ML estimates for real and hypothetical materials (not calculations).

ML-r2SCAN+rVV10 predicts that PaCl5 (C2/c) has an elastic constant C13 of 9 GPa.

ML-r2SCAN predicts that CeCoGe2 (Cmcm) has an elastic constant C13 of 67 GPa.

ML-r2SCAN+rVV10 predicts that Sr₂MgZrSe₅ (Cmc2₁) has an elastic constant C13 of 29 GPa.

ML-r2SCAN predicts that AgGaO(SO₄) (C2/c) has an elastic constant C13 of 62 GPa.

ML-r2SCAN gives Ca2Pt4Ga3Cu (P-4m2) an elastic constant C13 of 109 GPa.

ML-r2SCAN gives Cs7KTb8S16 (R-3m) an elastic constant C13 of 27 GPa.

ML-r2SCAN+rVV10 predicts that MnH₄As₂O₆ (P1̄) has an elastic constant C13 of 20 GPa.

ML-r2SCAN predicts that HfSb2Pt2 (I4/mmm) has an elastic constant C13 of 85 GPa.

ML-r2SCAN+U predicts that BaDy₂MnMoO₈ (Pnma) has an elastic constant C13 of 95 GPa.

ML-r2SCAN gives Ca₂Sb₃Ge (Fmmm) an elastic constant C13 of 30 GPa.

ML-r2SCAN gives La₃NiPd₃Sn₂ (P6̄2m) an elastic constant C13 of 73 GPa.

ML-r2SCAN gives Ba2Sr7Sc14C17 (I4/mcm) an elastic constant C13 of 37 GPa.